Crystal	Functional	Remark	Threshold shift [V]
a-SiO₂/a-HfO₂ (oxide layer: 50% Ce + 50% Ga)	ML-r²SCAN	a learned potential made the glass; this method failed a lab check; the HfO2 is largely crystalline	-0.279
a-SiO₂/a-HfO₂ (oxide layer: 75% Ba + 25% Pb)	ML-r²SCAN	a learned potential made the glass; this method failed a lab check; the HfO2 is largely crystalline	-1.317
a-SiO₂/a-HfO₂ (oxide layer: 50% W + 50% Yb)	ML-r²SCAN	a learned potential made the glass; this method failed a lab check; the HfO2 is largely crystalline	-0.102
a-SiO₂/a-HfO₂ (oxide layer: 50% B + 50% Bi)	ML-r²SCAN	a learned potential made the glass; this method failed a lab check; the HfO2 is largely crystalline	-0.603